Estimates from a network trained on simulations for materials that may not exist.

With ML-HSE06 + spin-orbit coupling, we obtain for Ge/In$_{0.1875}$Ga$_{0.8125}$P, (001) orientation, at the in-plane lattice constant of Ge (remark: this method failed a lab check) an electron barrier from the first layer into the second of 0.1 eV.
With ML-HSE06 + spin-orbit coupling, we obtain for In0.4375Al0.5625As/Al0.625Ga0.375As on In0.5Ga0.5P(001) (remark: this method failed a lab check) an electron barrier from the first layer into the second of 0.1 eV.
Calculations on In0.375Al0.3125Ga0.3125Sb/In0.5Ga0.5As on InP(001) with ML-HSE06 + spin-orbit coupling (remark: this method failed a lab check) yield an electron barrier from the first layer into the second of -0.8 eV.
Calculations on Ge/Si$_{0.25}$Ge$_{0.71875}$Sn$_{0.03125}$, (110) orientation, at the in-plane lattice constant of GaAs with ML-HSE06 + spin-orbit coupling (remark: this method failed a lab check) yield an electron barrier from the first layer into the second of 0.0 eV.
Calculations on In$_{0.6875}$Ga$_{0.3125}$As$_{0.5625}$P$_{0.4375}$/In$_{0.8125}$Ga$_{0.1875}$As, (001) orientation, at the in-plane lattice constant of InP with ML-HSE06 + spin-orbit coupling (remark: this method failed a lab check) yield an electron barrier from the first layer into the second of -0.2 eV.
With ML-HSE06 + spin-orbit coupling, we obtain for In$_{0.375}$Ga$_{0.625}$As$_{0.375}$Sb$_{0.625}$/InAs$_{0.75}$Sb$_{0.25}$, (001) orientation, at the in-plane lattice constant of GaSb (remark: this method failed a lab check) an electron barrier from the first layer into the second of -0.4 eV.
With ML-HSE06 + spin-orbit coupling, we obtain for InAs$_{0.875}$Sb$_{0.125}$/AlAs$_{0.5}$Sb$_{0.5}$, (001) orientation, at the in-plane lattice constant of AlAs$_{0.0625}$Sb$_{0.9375}$ (remark: this method failed a lab check) an electron barrier from the first layer into the second of 1.1 eV.
With ML-HSE06 + spin-orbit coupling, we obtain for Ge/Ge$_{0.96875}$Sn$_{0.03125}$, (001) orientation, at the in-plane lattice constant of Si (remark: this method failed a lab check) an electron barrier from the first layer into the second of 0.0 eV.